# Approximate values from a learned model (not calculations)

At the ML-r2SCAN+U level, PuH2CP2O6 (C2/m) shows an estimated Eg of 1.7 eV.
According to ML-r²SCAN, an amorphous SiO2–HfO2 dielectric stack incorporating a layer of Be–Y–O with cation fractions of 75% Be and 25% Y (remark: a learned potential made the glass; this method failed a lab check; the HfO2 is largely crystalline) has a Vth shift of -0.07 V.
At the ML-r2SCAN on a learned potential's paths level, oxygen interstitial migration in Ti6C3O2 (Cm) (path: the easiest) shows an activation energy for migration of 2.2 eV.
At the ML-r2SCAN+rVV10 level, amorphous Ge28Bi32Te40 (remark: a learned potential made the glass) shows a Young's modulus of elasticity of 27 GPa.
At the ML-r2SCAN+rVV10 level, SnH4Pb2N2O2 (Pm) shows a hole effective mass mh* of 0.7 m₀.
At the ML-r²SCAN level, RbCdF3 (Pm-3m) shows an ε_inf of 2.3.
According to ML-r2SCAN with HSE06's shift, amorphous Mo77Al23 oxide (remark: a learned potential made the glass; this method failed a lab check) has an estimated Tauc gap of 4.0 eV.
According to ML-r2SCAN+rVV10 with HSE06 band edges, Al3Sc(111) deposited on Al2O3(0001) (corundum type) has an n-type Schottky barrier height of 4.6 eV.
According to ML-r2SCAN with HSE06 band edges, the point defect Sb_Sn in SnTiAg2S4 (Pmn21) (Δμ at the growth limit of lowest defect ΔHf) (remark: further charges may be stable) has a formation energy for EF in the middle of the band gap of 0.6 eV.
At the ML-r²SCAN level, TcCaB4 (Cmmm) shows an ωp of 2.7 eV.
According to ML-r2SCAN, quasi-harmonic to first order, AlCr2VS6 (R3) has a mean linear thermal expansion coefficient at room temperature from r2SCAN of 9 ppm/°C.
According to ML-r²SCAN, Rh4RuGe2 (R-3m) has a shear modulus G of 90 GPa.
At the ML-r2SCAN+rVV10 with HSE06 band edges level, P21/m TiS3(10-1) on Aea2 Si2CN4(100) shows a valence band offset Ev(TiS3) − Ev(Si2CN4) of 1.4 eV.
At the ML-r2SCAN+U+rVV10 level, GaFeBr4Cl2 (P1) shows an estimated Eg of 1.9 eV.
At the ML-r²SCAN level, the (001) surface of AlIr2CaSi (P4/nmm) shows a workfunction of 3.0 eV.
At the ML-r²SCAN level, the (010) surface of HgAg2GeTe2S2 (Pc) shows an E_vac − E_VBM of 5.4 eV.
According to ML-r²SCAN, the (100) surface of MgHg2Te3 (Cmc21) has an E_vac − E_VBM of 5.6 eV.
At the ML-r²SCAN level, Zn8AuRh2 (C2/m) shows a bulk modulus B0 of 129 GPa.
According to ML-HSE06 + SOC, In0.5Ga0.5As/In0.1875Al0.0625Ga0.75As on InAs(001) (remark: this method failed a lab check) has a valence band offset Ev(In0.5Ga0.5As) − Ev(In0.1875Al0.0625Ga0.75As) of -0.1 eV.
At the ML-r2SCAN+rVV10 level, the (010) surface of Zn2BeO3 (Cc) shows a γ_surf of 1.4 J/m2.
According to ML-r2SCAN with HSE06 band edges, the point defect Cl_O in Nb3TiO6 (R-3) (Δμ at the growth limit of lowest defect ΔHf) (remark: further charges may be stable) has a formation energy for EF in the middle of the band gap of 1.5 eV.
At the ML-r²SCAN level, the (411) surface of Au10Sn8Zn15Mg12 (Im-3m) shows a workfunction of 4.1 eV.
At the ML-r²SCAN level, AlCa3 (P42/nbc) shows a bulk modulus B0 of 25 GPa.
According to ML-HSE, zinc thioindate (ZnIn2S4) (P-42m) has an ε_inf of 5.4.